Rough figures, taken from calculations and perturbed at random.

For the SnS$_2$/BiI$_3$ vdW heterojunction (remark: this method failed a lab check: barrier for holes), we find the approximate r2SCAN+rVV10 with HSE06 band edges valence band lineup (BiI$_3$ measured from SnS$_2$) to be about 0.7 eV.
The short answer is that the approximate HSE06 hybrid DFT metastable E$_{CBM}$ - E(-1/0) for the $\mathrm{Sr_{La}}$–$\mathrm{N_{O}}$ complex in hexagonal lanthana (P-3m1, No. 164) (remark: the host may rearrange around N_O–Sr_La(0)) is 3.0 eV.
Result for substitutional Sn on Ge or Si sites at the Si$_{0.75}$Ge$_{0.25}$/Si(110) interface (1.19×10¹⁴ atoms/cm²) (remark: the alloy is an ordered stand-in), approximate r2SCAN meta-GGA level, band offset shift (Si$_{0.75}$Ge$_{0.25}$ − Si): about 0.00 eV.
Evaluating the impurity segregation energy (interface minus bulk Al$_{0.25}$Ga$_{0.75}$N) for Cu_i at the Al$_{0.25}$Ga$_{0.75}$N/GaN(0001) heterointerface (2.85×10¹⁴ atoms/cm²) with approximate HSE06 hybrid DFT gives -0.1 eV.
For the $\mathrm{V_{In}}$–$\mathrm{Ga_{In}}$ complex in c-indium(III) oxide (remark: Ga_In–v_In(+2) can rearrange into a lower defect; the host may rearrange around Ga_In–v_In(+2); v_In(+2) can rearrange into a lower defect; the host may rearrange around v_In(+2)), the binding energy E$_b$ for $\mathrm{Ga_{In}}$ (q = 0) + $\mathrm{V_{In}}$ (q = +2) -> ($\mathrm{Ga_{In}}$-$\mathrm{V_{In}}$) (q = +2) (positive means attraction) at the approximate PBE0 level of theory is about 0.62 eV.
Here the band offset shift (Ge − Si) for an interfacial Sn_Ge or Sn_Si defect in the Ge/Si(001) heterostructure (1.69×10¹⁴ atoms/cm²) is given by approximate HSE06 hybrid DFT as about -0.03 eV.
With approximate r2SCAN meta-GGA, the most negative segregation energy for C in Ir at 900 K is about -1.79 eV.
Evaluating the free energy of grain boundary segregation for vanadium solute in Ti at 600 K with approximate r2SCAN meta-GGA gives -0.30 eV.
With approximate r2SCAN+rVV10, the ideal work of separation for a rhombohedral GeSb$_2$Te$_4$(0001)/cubic ZnTe(111)B stack is about 0.03 J/m^2.
If you need the binding energy E$_b$ for Fermi energy at mid-gap (positive means attraction) for Y on Al's site next to interstitial O in alpha-Al2O3 (R-3c), approximate HSE06 hybrid DFT gives about 0.36 eV.
Question: For monoclinic In$_2$Si$_2$O$_7$(010) on top of tetragonal HgCdTe$_2$(100) [zincblende (110)], what is the conduction band lineup (In$_2$Si$_2$O$_7$ measured from HgCdTe$_2$) in approximate r2SCAN+rVV10 with HSE06 band edges? Answer: about 1.4 eV.
Result for Fm-3m Na2Te(110) on I41/amd TiO2(101), approximate r2SCAN+rVV10 level, ideal work of separation: about 0.12 J/m^2.
Modelling diffusion of Cu-site vanadium via Cu vacancies in copper (Fm-3m, No. 225, fcc) with approximate r2SCAN meta-GGA, one finds that the E$_b$ (solute–vacancy, positive = attractive) is -0.03 eV.
